Estimated by a model fitted to DFT

crystal; symmetry; case; method; result
α-quartz SiO₂; #154; Sr_Si–Mg_Si pair; ML-estimated HSE06; binding energy (positive if they attract) (between neutral defects) 4.14 eV
2H-WS2; P63/mmc; Sn on W's site next to a vacancy of W; ML-HSE06; binding energy (positive if they attract) (Sn_W(0) + v_W(0) → Sn_W–v_W(0)) 0.96 eV